bcc molybdenum, isolated Se solute atom / ML-r²SCAN / impurity solution energy relative to its pure element 1.50 eV
RbTl2Hg3As3Se9 (P1) / ML-r²SCAN+rVV10 (remark: without LO-TO splitting) / highest-frequency Γ mode without LO–TO splitting 290 1/cm
ZrTiNb$_{2}$O$_{6}$N$_{2}$(100) slab (P$\bar{1}$), from the bulk band edges / ML-r²SCAN / VBM depth below vacuum 7.11 eV
LuSc$_{3}$Ti$_{2}$Al$_{2}$Zn$_{2}$O$_{15}$ (R3) / ML-HSE / estimated band gap E$_{g}$ 4.84 eV
TiBaS (P2$_{1}$3) / ML-r²SCAN / effective mass of a hole (m*$_{h}$) 2.75 m0
MoRhP (P4/nmm) / ML-r²SCAN / B$_{0}$ 258 GPa
TiAu$_{3}$(114) slab (I4/mmm) / ML-r²SCAN / electron work function 4.66 eV
MnPd$_{6}$In (P4/mmm) / ML-r²SCAN / plasma energy 4.74 eV